Estimated by a model fitted to DFT

α-aluminum(III) oxide, Be_{Al}-F_{O} pair by ML-HSE06 → complex binding energy (neutral defects, positive = bound) 7.89 eV